Estimates from a network trained on simulations for known or invented materials.

crystal & symmetry & method & in-plane (ab) electron effective mass [m_0] \\
\hline
tetragonal Na$_{30}$Cl$_{4}$O$_{9}$F$_{8}$ & I4/mmm & ML-DFT (r2SCAN) & 0.48 \\